Q: What does ML-r²SCAN+D3 give for Ge0.27As0.16Te0.42Se0.15 glass (remark: a learned potential made the glass)?
A: The estimated E_g (without band tails) is 1.08 eV.

Task: estimate the ML-HSE result for amorphous Ge18S13Se37Te32 (remark: a learned potential made the glass).
Answer: estimated E_g (without band tails) 1.84 eV

Task: estimate the ML-r²SCAN result for Si0.45Sc0.42Y0.13O1.72 glass (remark: a learned potential made the glass).
Answer: estimated band gap including tail states 4.38 eV

Q: What does ML-r²SCAN give for magnesium tellurium oxynitride glass (Te/(Mg+Te) = 0.5, N/(N+O) = 0.4) (remark: a learned potential made the glass)?
A: The estimated band gap including tail states is 2.04 eV.

Task: estimate the ML-r²SCAN+D3 result for amorphous As23Lu4S45Te28 (remark: a learned potential made the glass).
Answer: estimated E_g (without band tails) 1.38 eV

Q: What does ML-r²SCAN+D3 give for As0.3Sb0.26Se0.44 glass (remark: a learned potential made the glass)?
A: The estimated E_g (without band tails) is 1.39 eV.

Task: estimate the ML-HSE result for silicon lanthanum oxynitride glass (La/(Si+La) = 0.19, N/(N+O) = 0.27) (remark: a learned potential made the glass).
Answer: estimated band gap including tail states 4.56 eV

Q: What does ML-HSE give for Ga0.19Ge0.29As0.09S0.43 glass (remark: a learned potential made the glass)?
A: The estimated E_g (without band tails) is 2.13 eV.

Q: What does ML-HSE give for amorphous As56La44 oxide (remark: a learned potential made the glass)?
A: The estimated band gap including tail states is 4.94 eV.

Q: What does ML-r²SCAN give for Si0.81Mg0.19O1.81 glass (remark: a learned potential made the glass)?
A: The estimated band gap including tail states is 4.57 eV.

Q: What does ML-HSE give for Ga0.12Ge0.25Te0.63 glass (remark: a learned potential made the glass)?
A: The estimated E_g (without band tails) is 1.30 eV.

Task: estimate the ML-r²SCAN+D3 result for Ga0.12Si0.15S0.73 glass (remark: a learned potential made the glass).
Answer: estimated E_g (without band tails) 2.19 eV

Task: estimate the ML-HSE result for amorphous Sc-Ge-Al-O (cation ratio Sc:Ge:Al = 43:33:24) (remark: a learned potential made the glass).
Answer: estimated band gap including tail states 5.02 eV

Task: estimate the ML-r²SCAN result for Sr0.64Si0.2Al0.16O1.28 glass (remark: a learned potential made the glass).
Answer: estimated band gap including tail states 3.66 eV

Q: What does ML-r²SCAN give for silicon aluminum oxynitride glass (Al/(Si+Al) = 0.27, N/(N+O) = 0.11) (remark: a learned potential made the glass)?
A: The estimated band gap including tail states is 4.15 eV.

Q: What does ML-r²SCAN give for amorphous Si69Ta25Y6 oxide (remark: a learned potential made the glass)?
A: The estimated band gap including tail states is 4.07 eV.